1. amorphous As oxynitride with 5% N: ML-DFT-HSE06 (remark: a learned potential made the glass) estimated Eg including tail states 3.97 eV
2. Na2PbTeO6 (Pnn2): ML-DFT-r2SCAN shear modulus μ 47.1 GPa
3. rock salt-type TaC(001)/Pt3Sn(111) interface: ML-r2SCAN+rVV10 (remark: this method failed a lab check) work of separation (WoS) 2.55 J m-2
4. amorphous Hf47La40Te8Zr5 oxide: ML-r2SCAN+rVV10 (remark: a learned potential made the glass) E_form -3.54 eV/atom